Machine-learning estimates, not calculations

- P63/mmc Re(0001) on P-3m1 HfSe2(0001): ML-estimated r2SCAN+rVV10 (remark: this method failed a lab check: work of separation) work of separation W_sep 1.08 J/m2
- GeS(100) (Pnma) covered by Nb3Te4(10-10) (P6_3/m): ML-estimated r2SCAN+rVV10 (remark: this method failed a lab check: work of separation) work of separation W_sep 0.77 J/m2
- CaTiO3(001) (Pnma) covered by Hf5Ge3(10-10) (P6_3/mcm): ML-estimated r2SCAN+rVV10 (remark: this method failed a lab check: work of separation) work of separation W_sep 2.63 J/m2
- TiC(110) (rock salt structure)–CoAl(110) interface: ML-estimated r2SCAN+rVV10 (remark: this method has passed no lab check, and failed one on pairs that react) work of separation W_sep 4.15 J/m2
- Cu(001) on NbO(110) (niobium monoxide structure): ML-estimated r2SCAN+rVV10 (remark: this method has passed no lab check, and failed one on pairs that react) work of separation W_sep 2.61 J/m2
- NaLuS2(10-14) (R-3m) covered by FeCo(110) (Pm-3m): ML-estimated r2SCAN+rVV10 (remark: this method failed a lab check: work of separation) work of separation W_sep 1.48 J/m2
- SrTe(100) (Fm-3m) covered by TaO2(100) (P4_2/mnm): ML-estimated r2SCAN+rVV10 (remark: this method failed a lab check: work of separation) work of separation W_sep 0.87 J/m2
- I4/m Ta4N5(100) on Pm-3m HoRh(100): ML-estimated r2SCAN+rVV10 work of separation W_sep 3.51 J/m2
- Cr(100) (Im-3m) covered by MnPd(101) (P4/mmm): ML-estimated r2SCAN+rVV10 work of separation W_sep 3.33 J/m2
- InGaAs2(001) (P-4m2) [zincblende (100)] covered by CaHI(001) (P4/nmm): ML-estimated r2SCAN+rVV10 work of separation W_sep 0.34 J/m2
- I4/mmm TiAl3(101) on P6422 TaSi2(10-11): ML-estimated r2SCAN+rVV10 work of separation W_sep 3.24 J/m2
- Pt2Ge(10-11) (P-62m) covered by Ni2In3(10-10) (P-3m1): ML-estimated r2SCAN+rVV10 work of separation W_sep 2.76 J/m2
- ErMg(111) (Pm-3m) covered by CuAu(110) (P4/mmm): ML-estimated r2SCAN+rVV10 work of separation W_sep 3.01 J/m2
- P63/mmc Nb4AlC3(0001) on Cmcm BaPdS2(110): ML-estimated r2SCAN+rVV10 (remark: this method failed a lab check: work of separation) work of separation W_sep 2.58 J/m2
- In(101) (I4/mmm) covered by NiSb(10-10) (P6_3/mmc): ML-estimated r2SCAN+rVV10 work of separation W_sep 1.3 J/m2
- TaO2(110) (P4_2/mnm) covered by K(110) (Im-3m): ML-estimated r2SCAN+rVV10 work of separation W_sep 0.92 J/m2